Estimated by a model fitted to DFT

{"compound": "P-3m1 SrMg2N2(0001) on R-3m RbSmO2(0001)", "method": "estimated r2SCAN+rVV10", "work of separation [J/m^2]": 0.22}
{"compound": "CaAg (010) on a Sc₅Ge₃ (0001) substrate", "method": "estimated r2SCAN+rVV10", "work of separation [J/m^2]": 1.47}